formula, theory, remark, conduction-edge offset (barrier for electrons) [eV]
amorphous Er0.7Ca0.3O1.35 on 3C-SiC, ML-r2SCAN with hybrid band edges, a learned potential made the glass; this method failed a lab check; 4f levels left out, 2.66
film of amorphous Ti0.7Zr0.3O2 on GaP, ML-r2SCAN with hybrid band edges, a learned potential made the glass; this method failed a lab check, 0.22
film of amorphous Zn0.7La0.3O0.84N0.21 on Si, ML-r2SCAN with hybrid band edges, a learned potential made the glass; this method failed a lab check, 0.13
film of amorphous Sc0.7P0.3O1.8 on Ge, ML-r2SCAN with hybrid band edges, a learned potential made the glass; this method failed a lab check, 3.37